{"compound": "Ra2Ge2O7", "space_group": "R-3m", "method": "ML-r2SCAN meta-GGA", "K0 [GPa]": 95}
{"compound": "monolayer GaS on Ru(11-20)", "method": "ML-r2SCAN+rVV10", "unrelaxed separation energy per unit area [J/m2]": 1.66}